Predictions of a model fitted to DFT for possibly hypothetical materials (not calculations).

Formula  Symmetry  Theory  Remark  Result
orthorhombic titanium manganese tin germanide TiMnSnGe  Cmmm, No. 65  ML-r2SCAN, quasi-harmonic to first order  -  mean linear thermal expansion at 300 K by r2SCAN 15.2 10⁻⁶/K
amorphous Fe69Co15Sc16  -  ML-r2SCAN meta-GGA  a learned potential made the glass  density 6.75 g/cm³